film of Mg2SiO4(100) on Ba3P4(010) by ML-r²SCAN+rVV10 with HSE06 band edges → valence-band edge of Mg2SiO4 above that of Ba3P4 -3.77 eV
film of CdCN2(01-12) on RbLaO2(10-14) by ML-r²SCAN+rVV10 with HSE06 band edges → valence-band edge of CdCN2 above that of RbLaO2 0.24 eV
ZnTaO3F [P-1], interstitial H, in the growth that favours it most by ML-r²SCAN with HSE06 band edges (remark: further charges may be stable) → energy of defect formation with the Fermi level at the gap centre 0.43 eV
a-Ta0.38Si0.35Sr0.27O1.13N0.53 by an ML model of a learned potential → mass density ρ_m 5.39 g/cc
AlInAs2(100) [zincblende (110)]/Ti5Te4(110) by ML-r²SCAN+rVV10 (remark: this method failed a lab check) → interface separation energy 0.67 J/m²
YAu3O3 [No. 214] by ML-r2SCAN → effective hole mass 1.74 m_e
Ca2Tc3Fe [No. 166] by ML-r²SCAN, quasi-harmonic to first order → α_V/3 at 300 K (r2SCAN) 9.8 10⁻⁶/K
Sb(0001) bonded to M′-fergusonite-structured YTaO4(010) by ML-r²SCAN+rVV10 (remark: this method failed a lab check) → work of interfacial separation per unit area 0.30 J/m²
amorphous HfO2-doped B2O3 (13.1 mol% HfO2) by ML-r²SCAN+rVV10 (remark: a learned potential made the glass) → material density 2.44 g/cc
junction between Ge and Si1−xGex (x = 0.625), (110) orientation, at the in-plane lattice constant of Si by ML-HSE06 + spin-orbit coupling (remark: this method failed a lab check) → valence-band edge of Ge above that of Si0.375Ge0.625 0.42 eV
a-Sn0.78In0.12Zn0.1O1.84 by ML-r²SCAN with HSE06's shift (remark: a learned potential made the glass; this method failed a lab check) → estimated Tauc gap energy E_T 2.14 eV
Nd4Zr3O12 [P-1], (21-3) surface, from the bulk band edges by ML-HSE06 (remark: 4f levels left out) → ionization potential 6.86 eV